# Neural-network predictions for possibly hypothetical materials

crystal  symmetry  method  bulk over shear modulus
Ti3WPd4  Pm-3m  ML-r²SCAN  2.89
IrCo$_{3}$  Pm-3m  ML-r²SCAN  2.26
Tc$_{2}$CAu  P4mm  ML-r²SCAN  2.20
Se$_{20}$H$_{24}$Cd$_{2}$I$_{4}$N$_{2}$O$_{4}$  P-1  ML-r2SCAN+rVV10  2.22